Surrogate-model predictions for known or invented materials (not calculations):

Within ML-r²SCAN, a (10-14)-oriented Bi3AsS3 surface (R3c, No. 161) is found to have a surface energy σ of 0.3 J/m2.
Within ML-r²SCAN, a (0001)-oriented CaSn2As2 surface (R-3m, No. 166) is found to have a surface energy σ of 0.2 J/m2.
Within ML-r²SCAN, a (110)-oriented HoCu2O4 surface (I41/a, No. 88) is found to have a surface energy σ of 1.6 J/m2.
Within ML-RPBE, a (201)-oriented La2RuSe surface (P4mm, No. 99) is found to have a surface energy σ of 0.5 J/m2.
Within ML-r²SCAN+rVV10, the (01-12) surface of KAl2GeAs (P3m1) is found to have a surface energy σ of 0.6 J/m2.
a (001)-oriented Ca3Cu2In4 surface (C2/m, No. 12) was studied in ML-r²SCAN, where its surface energy σ equals 0.8 J/m2.
Within ML-r²SCAN, a (10-16)-oriented Sc5V5N4 surface (P-3m1, No. 164) is found to have a surface energy σ of 1.8 J/m2.
a (111)-oriented Ni2InSi surface (Fm-3m, No. 225) was studied in ML-r²SCAN, where its surface energy σ equals 0.8 J/m2.